Crystal; Symmetry; Functional; Modulus of elasticity in shear [GPa]
NiIrCa₆Sr₂; Fm-3m; ML-r2SCAN; 15
WRh₁₂SnZn₁₀; P1; ML-r2SCAN; 79
Ni₆Fe₃Cd₆Nb₅O₃₀; Cmc2₁; ML-r2SCAN+U; 62
Ga₂Co₃La; P6/mmm; ML-r2SCAN; 52
CoCuCsF₆; C2/c; ML-r2SCAN; 17
Li2NiSnTe4; I-4; ML-r2SCAN; 10
BaRh₂In₂; P4/mbm; ML-r2SCAN; 29
Nb₃SeB₇; Cmcm; ML-r2SCAN; 124